Estimates, from a fitted model

Columns: ML-estimated stiffness coefficient C12 [GPa]; ML-estimated linear thermal expansivity [ppm/K]; ML-estimated incompressibility [GPa]
LiRhF4, 46 19 63
V0.32Nb0.68, 130 7.9 166
Ni3.04Al0.88Nb0.024Ta0.056, 150 12 182
Ti1.0098Zr0.0102Cr1.86Mo0.12, 140 7.2 183
CH4OSb2, 10 26 11.3
cubic HfN0.2As0.8 (#225), 90 10 156
Fe0.85Ni0.15, 130 11 146
LuSn2Ge2SbS10, 19 10 28.0
Ag0.4Ru0.6, 140 10 193
Lu0.9Mn0.04Fe5.96Sn6, 52 14 110
Al0.92Ga0.08 (Fm-3m), 54 21 77
Ba4PdO6, 61 13 88
Na8Dy3P7O26, 33 16 60
tetragonal Hf0.75Mn0.25Fe2Ni9 (#123), 140 11 192
KNaZrSO6, 44 15 64
ScAlAs2, 48 7.6 66